Estimated by a model fitted to DFT

Within surrogate r²SCAN+rVV10, cubic LaSn3(111)/rhombohedral Sb(0001) is found to have a work of separation per unit area of 0.69 J m⁻².